Calculated results with some random noise added

Compound	Space group	Case	Method	Remark	Result
Si	-	mobile interstitial La in charge state +3, diamond-cubic	approximate HSE06	At the highest saddle the closed shell isn't the lowest electronic state; If the spin changes on the way, to 2 unpaired electrons, the barrier in r2SCAN could be as low as 0.94 eV; If the spin changes on the way, to 2 unpaired electrons, the barrier in HSE06 could be as low as 1.17 eV	long-range migration barrier (in all three dimensions) 0.88 eV
SiO2	-	B_int(+3), α-quartz	approximate r2SCAN	-	long-range migration barrier (along [0 0 1]) 0.68 eV
ZnTe	F-43m	N interstitial, q = -1, zinc-blende	approximate HSE06	The final single points moved r2SCAN's barrier by +0.13 eV, so it depends on the k-points, or on which electronic state a run finds	migration enthalpy (in all three dimensions) 1.65 eV
GeO2	-	interstitial Hf atom [+4], rutile	approximate HSE06	In r2SCAN a form with the displaced host atom further from the guest, or the host further rearranged, lies up to 0.7 eV below the lowest compact form	migration energy (along [0 0 1]) 2 eV
hafnon, HfSiO4	-	interstitial Sn atoms in charge state 0	approximate HSE06	The lowest form's or the saddle's largest moves, in the smaller cell and then in HSE06, add up to over 0.8 Å, so HSE06's value is less sure	migration barrier (along [0 0 1]) 0.62 eV
rock-salt MgO	-	interstitial As atom, q = +3	approximate r2SCAN	-	hopping barrier for long-range diffusion (in all three dimensions) 2.23 eV
TiO2	-	Sr(Ti) diffusing via V(Ti) carrying total charge -6, rutile	approximate r2SCAN	The guest and the vacancy have formal charges of one sign, so they may repel, and be kept together only by the definition	migration barrier (in all three dimensions) 1.51 eV
ZnO	-	substitutional Mg on the Zn sublattice diffusing with a Zn vacancy in the -2 charge state, wurtzite	approximate r2SCAN	-	migration barrier (within the (0 0 1) plane) 1.29 eV
LaAlO3	-	Hf interstitial in the +2 charge state, rhombohedral, unpaired electrons: 2	approximate r2SCAN	In HSE06 the form with 0 unpaired electrons is 0.05 eV lower, and its own barrier is 2.66 eV	migration barrier (in all three dimensions) 1.69 eV
fluorite CaF2	-	Cu on interstitial sites carrying total charge +2, unpaired electrons: 1	approximate r2SCAN	-	rate-limiting migration barrier (in all three dimensions) 2.06 eV
InP	-	Au_int(+1), zinc-blende	approximate r2SCAN	-	kinetic barrier to long-range diffusion (in all three dimensions) 0.13 eV
AlAs	F-43m	0 state of interstitially diffusing Sn, zinc-blende	approximate r2SCAN	-	activation energy for migration (in all three dimensions) 0.82 eV